Au5NiSrTl3 in P21/m was studied in ML-r2SCAN+rVV10, where its predicted bandgap energy equals 0.00 eV.